Neither calculated nor measured, every value below is a machine-learned model's estimate of what the named method would find. Some random noise has been added.

Entry for the Hf3Si2/Si(100) interface with one Hf atom in an interstitial position (remark: an idealized interface): estimated r2SCAN best-site segregation energy = about -2.31 eV.
For reference, the estimated r2SCAN best-site segregation energy (interface minus semiconductor interior) for Sb on a host lattice site at the buried interface of Hf3Ge2-covered Si(100) (remark: an idealized interface) is -0.5 eV.
The segregation energy (minimum dopant energy over interface sites minus its energy within the semiconductor) that estimated r2SCAN assigns to Au at an interstitial site at the interface that Si(110) forms with ZrSi (remark: an idealized interface) is -2.5 eV.
This section concerns H at an interstitial site where a-ScTaO4 meets Si(100) (remark: an idealized interface; a learned potential made the glass), whose best-site segregation energy in estimated r2SCAN is -0.73 eV.
The value we adopt for the estimated r2SCAN interface segregation energy (referenced to the dopant inside the semiconductor, negative if the best interface site attracts it) of the Hf3Ge2/Si(100) heterointerface hosting the Sb_Si substitutional defect (remark: an idealized interface) is -0.5 eV.
If you need the interface segregation energy (referenced to the dopant inside the semiconductor, negative if the best interface site attracts it) for a single P atom replacing Si at the SiGe3(001) face beneath a layer of a-Al0.7Ca0.3O1.35 (remark: an idealized interface; a learned potential made the glass), estimated r2SCAN gives -1.0 eV.
Applied to interstitial Fe at the Si(110) face beneath a layer of TiN (remark: an idealized interface), estimated r2SCAN gives the interfacial segregation energy as -2.7 eV.
The predicted bulk-to-interface segregation energy for Li at an interstitial site at the interface that Ge(111) forms with Pt (remark: an idealized interface), using estimated r2SCAN, is -1.1 eV.
The estimated r2SCAN result for the segregation energy (final minus initial energy as the dopant leaves the semiconductor interior for the best interface site) of the Si_Ge substitutional defect at the interface of Ge(111) with an overlayer of Sc (remark: an idealized interface) is about 0.1 eV.
The estimated r2SCAN data give the interfacial segregation energy for the Rh2Sn (relaxed from COD 1522864)/Si(111) interface with Sn on a host lattice site (remark: an idealized interface) as about 0.15 eV.
In this work, the interfacial segregation energy for an interface between Gd3Si5 and Si(110) containing the Al_i defect (remark: an idealized interface) at the estimated r2SCAN level is -2.45 eV.
Applied to a single H interstitial at the interface of BaGe6 on Si(100) (remark: an idealized interface), estimated r2SCAN gives the segregation energy per dopant atom as -1.6 eV.
Modelling substitutional B on the Ge site at the buried interface of TiSi-covered Ge(111) (remark: an idealized interface) with estimated r2SCAN, one finds that the interfacial segregation energy (energy at the preferred interface site, taking the semiconductor interior as zero) is -1.5 eV.
We consider an interstitial Ag atom at the interface of IrGe (MnP type) on Si(111) (remark: an idealized interface), for which the estimated r2SCAN segregation energy is -2.5 eV.
When an extra vanadium atom between lattice sites in the interfacial region of ZrNi3/Si(100) (remark: an idealized interface) is treated with estimated r2SCAN, the solute segregation energy (energy with the dopant at its preferred interface site less that with it in the semiconductor) is about -1.89 eV.
Property: interfacial dopant segregation energy; system: an interstitial Co atom at the a-Hf0.9Si0.1O1.45N0.36/SiGe(100) interface (remark: an idealized interface; a learned potential made the glass); estimated r2SCAN value: -0.44 eV.
The estimated r2SCAN solute segregation energy (energy with the dopant at its preferred interface site less that with it in the semiconductor) for N at a site normally held by Si at the Si(110) face beneath a layer of ZrB12 (relaxed from COD 8100741) (remark: an idealized interface) is -2.0 eV.
We consider an extra Cu atom between lattice sites at the interface of Ti3Rh5 (relaxed from COD 1523696) on Si(110) (remark: an idealized interface), for which the estimated r2SCAN dopant segregation energy is -1.74 eV.
